These calculated values have been blurred a little, so none is exact

formula; space group; system; functional; remark; result
hexagonal La2O3; P-3m1; 1NN complex of one N atom in place of a host O atom with N occupying one O site; approximate HSE06; "N_O–N_O(+4) may not be converged; a level of N_O–N_O may be missing"; (+4/+3) level measured from the valence band maximum 1.42 eV
α-CaF2; -; complex of substitutional sodium on the calcium sublattice and oxygen substituting for fluorine; approximate HSE06; -; binding energy of the -2 complex -0.84 eV
monoclinic HfO2; -; complex of a Sc atom occupying a Hf site and a H interstitial; approximate HSE06; -; charge-neutral pair binding energy 5.38 eV
YF3; -; P in interstitial configuration, q = +5, orthorhombic; approximate HSE06; 1 of the search's elastic bands or relaxations gave no result, which could hide a lower path; migration enthalpy (along [0 1 0]) 2.86 eV
SiGe, ordered as zinc blende (the real alloy is random); -; nearest-neighbour pair of substitutional Ga on the Si site and a single Ga atom replacing Si; approximate HSE06; -; -1/-2 level relative to the VBM 0.41 eV
monoclinic ZrO2; -; Nb substituting for Zr and the Cl-on-O substitution side by side; approximate HSE06; -; complex binding energy with E_F at the conduction band's bottom 0.63 eV
alpha-Al2O3; -; nearest-neighbor pair of an Y atom occupying an Al site and La at an Al site; approximate HSE06; some electrons of La_Al–Y_Al(-2) may be the host's own; energy of the -1/-2 transition above the valence band top 7.88 eV
LiTaO3; R3c; C migration by the vacancy mechanism, rhombohedral, on O's site, paired with a vacancy of O, charge 0; approximate r2SCAN; The lowest form's or the saddle's largest moves, in the smaller cell and then in HSE06, add up to over 0.8 Å, so HSE06's value is less sure; migration barrier (within the (0 0 1) plane) 1.74 eV
SrTiO3; I4/mcm; Ag migration by the interstitial mechanism, tetragonal, charge +2, unpaired electrons: 1; approximate r2SCAN; -; rate-limiting migration barrier (in all three dimensions) 1.62 eV
3C-SiC; -; B on Si's site next to C on Si's site; approximate HSE06; -; ε(+1/0) above the valence band maximum 0.04 eV
zinc-blende ZnSe; -; Li_Zn-Li_Zn complex; approximate HSE06; -; 0/-2 ionization level above the VBM 0.4 eV
AlAs; F-43m; migration of interstitial fluorine, zinc-blende, charge -1; approximate r2SCAN; -; kinetic barrier to long-range diffusion (in all three dimensions) 1.31 eV
wurtzite AlN; -; one Y atom in place of a host Al atom as a nearest neighbour of one Hf atom in place of a host Al atom; approximate HSE06; -; pair binding energy (Hf_Al(+1) + Y_Al(0) → Hf_Al–Y_Al(+1)) 0.08 eV
α-quartz SiO2; -; Zr on the Si sublattice as a nearest neighbour of the Mg-on-Si substitution; approximate HSE06; "Mg_Si–Zr_Si(0) has rearranged away from the named sites; the host may rearrange around Mg_Si–Zr_Si(0); the host may rearrange around Mg_Si(0)"; energy released by the reaction Mg_Si(0) + Zr_Si(0) → Mg_Si–Zr_Si(0) 2.25 eV
beta-Ga2O3; -; Fe_Ga substitutional defect immediately neighbouring Mg substituting for Ga; approximate HSE06; -; binding energy evaluated at the host's own trapped hole's level 0.44 eV
rutile SnO2; -; single Zn atom replacing Sn and a vacancy on the O sublattice side by side; approximate HSE06; -; pair binding energy at total charge +1 2.07 eV